ML-r²SCAN gives trigonal BiPd$_2$Se$_3$ [P$\bar{3}$m1, #164] a plasma energy ħω_p of 3.72 eV.

ML-r²SCAN and r²SCAN+rVV10 gives triclinic GaInZnSe$_3$S [P1, #1] an electronic part of the relative permittivity (ε$_{el}$) of 6.40.

ML-r²SCAN predicts that cubic RhMnZnGe [F$\bar{4}$3m, #216] has a plasma energy ħω_p of 5.33 eV.

ML-r²SCAN gives orthorhombic Nb$_2$Ni$_3$O$_8$ [Amm2, #38] an estimated band-gap energy of 1.55 eV.

ML-r²SCAN+rVV10 predicts that trigonal Tc$_2$Ge$_{11}$H$_{25}$SN$_5$O$_{12}$ [P3$_2$21, #154] has an effective mass of holes of 11.7 m_e.

ML-r²SCAN predicts that the crystalline TaN/a-HfSiO$_4$ interface, with 7 interfacial O atoms per nm² (remark: a learned potential made the glass) has an unrelaxed work of separation of 2.44 J/m2.

ML-HSE06 gives orthorhombic BiAu$_2$Cs$_4$P [Amm2, #38] an estimated band-gap energy of 1.49 eV.

ML-HSE06 with spin–orbit coupling gives In0.4375Al0.5Ga0.0625As/In0.5Ga0.5As on GaAs0.8125P0.1875(001) (remark: this method failed a lab check) a conduction band discontinuity ΔE$_c$ (positive if higher in In$_{0.5}$Ga$_{0.5}$As) of -0.44 eV.

ML-r²SCAN+rVV10 predicts that amorphous Si$_{0.65}$Y$_{0.2}$Al$_{0.15}$O$_{1.825}$ (remark: a learned potential made the glass) has a ΔE$_{form}$ of -3.17 eV/atom.

ML-r²SCAN gives the (001) facet of tetragonal Ga$_3$Rh$_4$Fe [P4/mmm, #123] an electron work function of 4.29 eV.

ML-HSE06 predicts that trigonal LuCoF$_5$ [P$\bar{3}$1m, #162] has an electronic part of the relative permittivity (ε$_{el}$) of 2.21.

ML-r²SCAN gives the Al host with V solute at T = 750 K a free energy change per solute atom on segregation from the bulk to grain boundaries of -0.22 eV.

ML-r²SCAN predicts that monoclinic K$_8$N$_{22}$O$_2$ [Pc, #7] has an E$_{form}$ of -0.31 eV/atom.

ML-r²SCAN gives an YAg/6H-SiC(000$\bar{1}$) stack an energy per unit interface area of 1.30 J/m2.

ML-r²SCAN+rVV10 with HSE06 band edges predicts that Pd$_2$Si(10$\bar{1}$0) (P$\bar{6}$2m) on a GeF$_2$(101) (P2$_1$2$_1$2$_1$) substrate (remark: this method failed a lab check) has a Schottky barrier Φ$_n$ of 2.49 eV.

ML-r²SCAN predicts that the (001) surface of ScInSe3 [Fddd] (from the bulk band edges) has an ionisation energy of 5.73 eV.

ML-HSE06 predicts that S20H12B2Cl2 [P21/c] has an estimated band-gap energy of 3.75 eV.

ML-HSE06 with spin–orbit coupling gives Si$_{0.03125}$Ge$_{0.96875}$/In$_{0.375}$Al$_{0.625}$P (substrate: InP(001)) (remark: this method failed a lab check) a conduction band discontinuity ΔE$_c$ (positive if higher in In$_{0.375}$Al$_{0.625}$P) of 0.31 eV.

ML-r²SCAN with HSE06 band edges gives Al on Sn's site in TiSn3O8 [Immm] (remark: further charges may be stable) a (0/-) acceptor level above the valence band of 0.70 eV.

ML-HSE06 gives triclinic FeSc$_2$SbO$_7$ [P1, #1] an estimated band-gap energy of 3.89 eV.

ML-r²SCAN+U gives Be2NiWO6 [P21/c] an effective mass of holes of 4.3 m_e.

ML-r²SCAN+rVV10 gives amorphous Y65Ta24Al11 oxide (remark: a learned potential made the glass) a ΔE$_{form}$ of -3.62 eV/atom.

ML-r²SCAN gives tetragonal SnBeN$_2$ [I$\bar{4}$2d, #122] an E$_{form}$ of -0.45 eV/atom.

ML-r²SCAN+rVV10 gives triclinic Bi$_2$LiRbS$_4$ [P$\bar{1}$, #2] an average electron effective mass of 0.39 m_e.

ML-r²SCAN predicts that rhombohedral YPbO$_2$ [R$\bar{3}$m, #166] has an estimated band-gap energy of 0.00 eV.

ML-r²SCAN+rVV10 gives amorphous C$_{30}$H$_{16}$Lu$_{41}$W$_{13}$ (density 1.783 g/cm³) (remark: a learned potential made the glass) a Young's modulus of elasticity of 93 GPa.

ML-r²SCAN predicts that triclinic AuPbO$_2$ [P$\bar{1}$, #2] has a r2SCAN high-frequency relative permittivity of 7.21.

ML-r²SCAN predicts that monoclinic BiAu$_6$Pd$_2$ [C2/m, #12] has an intrinsic resistivity at 300 K of 15.8 μΩ-cm.

ML-r²SCAN+D3 gives amorphous Ge$_{24}$S$_{21}$Se$_{24}$Te$_{31}$ (remark: a learned potential made the glass) an estimated E$_g$ excluding tail states of 1.39 eV.

ML-HSE06 with spin–orbit coupling gives Hg$_{0.0625}$Zn$_{0.9375}$Se/AlSb (substrate: Si$_{0.25}$Ge$_{0.75}$(001)) (remark: this method failed a lab check) a conduction band discontinuity ΔE$_c$ (positive if higher in AlSb) of 0.13 eV.

ML-PBEsol+U predicts that orthorhombic Be$_7$Si$_2$O$_{11}$ [Pna2$_1$, #33] has a low-frequency dielectric constant of 6.6.

ML-DD-RSH-CAM predicts that Mg on Ga's site in GaAl3N4 [Pmn21] (remark: further charges may be stable) has a (0/-) acceptor level above the valence band of 1.23 eV.